Machine-learning estimates:

According to ML-DFT (r2SCAN), Y3Zn3Al (space group C2/m, no. 12) has a ρ × λ (best axis) of 16.3 ×10⁻¹⁶ Ω m².